# Values estimated by a neural network for materials that may not exist (not calculations)

formula, method, remark, Schottky barrier height for electrons [eV]
monolayer Bi2Se3 on Au(100), ML-r2SCAN+rVV10 with HSE06 band edges, this method failed a lab check, -0.7
single-layer TiS₃/Bi(0001) interface, ML-r2SCAN+rVV10 with HSE06 band edges, this method failed a lab check, 0.2
single-layer SnSe/Ta₂Se interface, ML-r2SCAN+rVV10 with HSE06 band edges, this method failed a lab check, 0.6
single-layer ZrSe₃/NiAl(110) interface, ML-r2SCAN+rVV10 with HSE06 band edges, this method failed a lab check, 0.2